Surrogate-model predictions

ML-r²SCAN gives migration of the Pt interstitial in hexagonal AlN in P6₃mc (wurtzite, +2 charge state) a migration barrier of 1.6 eV.
ML-HSE06 gives Cr in an interstitial position paired with Cu in an interstitial position in c-Si a pairing energy for Fermi level in the middle of the gap (energy released on pairing) of 0.12 eV.
ML-predicted HSE06 predicts that Hf replacing Ge paired with Mo replacing Ge in α-quartz GeO₂ in P3₁21 (remark: shallow levels aren't counted) has a (+2/+1) CTL below the CBM of 2.85 eV.
ML-predicted HSE06 gives S on O's site next to Y on Al's site in theta-Al2O3 in C2/m a pairing energy for S_O• + Y_Al× -> (S_O-Y_Al)• (energy released on pairing) of 0.37 eV.
ML-HSE06 gives interstitial Fe next to interstitial Li in α-quartz SiO2 in P3221 a pairing energy for Feᵢ× + Liᵢ• -> (Feᵢ-Liᵢ)• (energy released on pairing) of 0.2 eV.
surrogate HSE06 gives a Si antisite on the C site paired with Te replacing C in 4H-SiC in P6₃mc a pairing energy for Fermi level at the valence band maximum (energy released on pairing) of -0.32 eV.
ML-HSE06 predicts that C replacing O paired with Cu replacing Hf in orthorhombic HfO₂ in Pca2₁ (remark: shallow levels aren't counted) has a (+5/+4) CTL above the VBM of 1.22 eV.
ML-estimated HSE06 gives La on Zn's site next to Mg on Zn's site in ZnTe in F-43m a pairing energy for Fermi level in the middle of the gap (energy released on pairing) of 0.07 eV.
estimated HSE06 predicts that As replacing Al paired with W replacing Al in rhombohedral AlLaO₃ in R-3c has a pairing energy for As_Al′ + W_Al× -> (As_Al-W_Al)′ (energy released on pairing) of 0.59 eV.
surrogate HSE06 predicts that C replacing N paired with Y replacing Ga in wurtzite GaN has a pairing energy for C_N′ + Y_Ga× -> (C_N-Y_Ga)′ (energy released on pairing) of -0.43 eV.
surrogate HSE06 predicts that Sb replacing In paired with Sn replacing In in c-In₂O₃ has a pairing energy for Fermi level in the middle of the gap (energy released on pairing) of -0.7 eV.
surrogate HSE06 gives P replacing O paired with C in an interstitial position in hexagonal La₂O₃ in P-3m1 (remark: shallow levels aren't counted) a (+1/−1) CTL below the CBM of 1.97 eV.
ML-estimated r²SCAN predicts that Fe migration by the interstitial mechanism in Sc2O3 in Ia-3 (bixbyite, charge +3) has a migration barrier of 1.53 eV.
ML-HSE06 predicts that As replacing In paired with B replacing In in zinc-blende InP in F-43m has a pairing energy for As_In× + B_In× -> (As_In-B_In)× (energy released on pairing) of 0.13 eV.
ML-predicted HSE06 gives Ba replacing Ga paired with P replacing As in cubic GaAs a pairing energy for Ba_Ga• + P_As× -> (Ba_Ga-P_As)• (energy released on pairing) of 0.41 eV.
surrogate HSE06 gives Cd on W's site next to Y on W's site in 2H-WS2 in P63/mmc (remark: shallow levels aren't counted) a (0/−1) CTL above the VBM of 0.39 eV.
estimated HSE06 predicts that Be replacing Mg paired with N replacing O in cubic MgO in Fm-3m has a pairing energy for Be_Mg× + N_O′ -> (Be_Mg-N_O)′ (energy released on pairing) of 0.62 eV.
ML-HSE06 gives Be replacing Zr paired with an O vacancy in m-ZrO₂ (remark: shallow levels aren't counted) a (0/−1) CTL above the VBM of 4.55 eV.
surrogate HSE06 predicts that Cd replacing Ga paired with Fe in an interstitial position in zinc-blende GaSb (remark: shallow levels aren't counted) has a (0/−1) CTL above the VBM of 0.52 eV.
surrogate HSE06 predicts that Cu migration by the interstitial mechanism in C in Fd-3m (diamond-cubic, charge -1) has a migration barrier of 1.54 eV.
ML-HSE06 gives I replacing O paired with Mo replacing Sn in α-SnO in P4/nmm a pairing energy for neutral pair from neutral constituents (energy released on pairing) of 0.19 eV.
ML-predicted r²SCAN predicts that migration of the Ru interstitial in cubic AlAs in F-43m (zinc-blende, neutral) has a migration barrier of 1.08 eV.
ML-predicted HSE06 gives C replacing O paired with Ni in an interstitial position in monoclinic Ga₂O₃ (remark: shallow levels aren't counted) a (−1/−2) CTL below the CBM of 0.03 eV.
ML-HSE06 predicts that Re replacing Ga paired with Si replacing Ga in zinc-blende GaP (remark: shallow levels aren't counted) has a (+1/0) CTL below the CBM of 0.7 eV.